Machine-learning estimates for possibly hypothetical materials.

At the ML-r2SCAN level, non-crystalline Mg46B35S19 (remark: a learned potential made the glass) shows a static dielectric constant ε_0 of 12.2.
According to ML-r2SCAN, amorphous Si57Hf43 oxide (remark: a learned potential made the glass) has a static dielectric constant ε_0 of 8.0.
According to ML-r2SCAN, non-crystalline 74.1SiO2-24.4MgO-1.5B2O3 (mol%) (remark: a learned potential made the glass) has a static dielectric constant ε_0 of 5.09.
According to ML-r2SCAN, non-crystalline 43Sc2O3-22.3Nb2O5-34.7ZrO2 (mol%) (remark: a learned potential made the glass) has a static dielectric constant ε_0 of 23.2.
At the ML-r2SCAN level, non-crystalline 31.2Ga2O3-21.6Al2O3-40ZnO-7.2In2O3 (mol%) (remark: a learned potential made the glass) shows a static dielectric constant ε_0 of 11.1.
At the ML-r2SCAN level, non-crystalline Y39Se36S25 (remark: a learned potential made the glass) shows a static dielectric constant ε_0 of 18.3.
According to ML-r2SCAN, amorphous Al83Zr17 oxide (remark: a learned potential made the glass) has a static dielectric constant ε_0 of 11.0.
According to ML-r2SCAN, non-crystalline Sc19Ge4Te38Se39 (remark: a learned potential made the glass) has a static dielectric constant ε_0 of 22.0.
At the ML-r2SCAN level, non-crystalline Si0.88Al0.12O0.277N1.109 (remark: a learned potential made the glass) shows a static dielectric constant ε_0 of 8.1.
According to ML-r2SCAN, non-crystalline 43.3Bi2O3-50.7ZrO2-6Nb2O5 (mol%) (remark: a learned potential made the glass) has a static dielectric constant ε_0 of 25.9.
At the ML-r2SCAN level, non-crystalline 52P2O5-40SiO2-8Y2O3 (mol%) (remark: a learned potential made the glass) shows a static dielectric constant ε_0 of 5.16.
At the ML-r2SCAN level, non-crystalline 41.4TiO2-20La2O3-17.9Lu2O3-20.7SiO2 (mol%) (remark: a learned potential made the glass) shows a static dielectric constant ε_0 of 18.3.
At the ML-r2SCAN level, non-crystalline 48.1ZrO2-23.5Al2O3-28.4HfO2 (mol%) (remark: a learned potential made the glass) shows a static dielectric constant ε_0 of 17.1.
At the ML-r2SCAN level, amorphous Si77Co12Al11 oxynitride with 17% N (remark: a learned potential made the glass) shows a static dielectric constant ε_0 of 5.45.
According to ML-r2SCAN, non-crystalline Fe25As4Se53Te18 (remark: a learned potential made the glass) has a static dielectric constant ε_0 of 17.0.
At the ML-r2SCAN level, amorphous B47Ta45Si8 oxide (remark: a learned potential made the glass) shows a static dielectric constant ε_0 of 9.7.
According to ML-r2SCAN, non-crystalline Si0.57La0.43O0.472N0.876 (remark: a learned potential made the glass) has a static dielectric constant ε_0 of 17.5.
According to ML-r2SCAN, non-crystalline 62ZrO2-38GeO2 (mol%) (remark: a learned potential made the glass) has a static dielectric constant ε_0 of 16.2.
At the ML-r2SCAN level, non-crystalline 36.7Ta2O5-37.4SiO2-18.7HfO2-7.2Al2O3 (mol%) (remark: a learned potential made the glass) shows a static dielectric constant ε_0 of 11.4.
At the ML-r2SCAN level, non-crystalline 54Ta2O5-15.9La2O3-23TiO2-7.1In2O3 (mol%) (remark: a learned potential made the glass) shows a static dielectric constant ε_0 of 20.5.
At the ML-r2SCAN level, amorphous Te87Ba13 oxide (remark: a learned potential made the glass) shows a static dielectric constant ε_0 of 22.0.
At the ML-r2SCAN level, amorphous Zr45Ge39La16 oxide (remark: a learned potential made the glass) shows a static dielectric constant ε_0 of 16.5.
According to ML-r2SCAN, non-crystalline Sb23Ge27S30Te20 (remark: a learned potential made the glass) has a static dielectric constant ε_0 of 25.8.
At the ML-r2SCAN level, a-La17As8In59B16 (remark: a learned potential made the glass) shows a static dielectric constant ε_0 of 22.2.
At the ML-r2SCAN level, non-crystalline 39.9Al2O3-47.6SiO2-12.6TiO2 (mol%) (remark: a learned potential made the glass) shows a static dielectric constant ε_0 of 7.24.
According to ML-r2SCAN, non-crystalline 39.2TiO2-15.7Al2O3-15B2O3-30.1SiO2 (mol%) (remark: a learned potential made the glass) has a static dielectric constant ε_0 of 8.0.
According to ML-r2SCAN, amorphous Hf33Te33In34 (remark: a learned potential made the glass) has a static dielectric constant ε_0 of 20.5.
According to ML-r2SCAN, non-crystalline 56.5Ga2O3-28.7Ta2O5-14.8HfO2 (mol%) (remark: a learned potential made the glass) has a static dielectric constant ε_0 of 13.4.
At the ML-r2SCAN level, non-crystalline 67.4HfO2-25.7SiO2-7Na2O (mol%) (remark: a learned potential made the glass) shows a static dielectric constant ε_0 of 12.9.
At the ML-r2SCAN level, non-crystalline 65.3La2O3-34.7WO3 (mol%) (remark: a learned potential made the glass) shows a static dielectric constant ε_0 of 22.7.
At the ML-r2SCAN level, non-crystalline 70.1HfO2-14.9In2O3-14.9Ta2O5 (mol%) (remark: a learned potential made the glass) shows a static dielectric constant ε_0 of 18.6.
At the ML-r2SCAN level, non-crystalline 59.4ZrO2-14.3La2O3-26.3BaO (mol%) (remark: a learned potential made the glass) shows a static dielectric constant ε_0 of 20.7.